These calculated values have been blurred a little, so none is exact

Q: What does approximate HSE06 give for the Ca-Ti pair (CaAl–TiAl) in alpha-Al2O3?
A: The transition level above valence band (0/-1) is 4.63 eV.

Q: What does approximate HSE06 give for N on O's site next to Y on Hf's site in HfZrO4 [Pc] (an ordered alloy)?
A: The transition level above valence band (+3/+2) is 1.41 eV.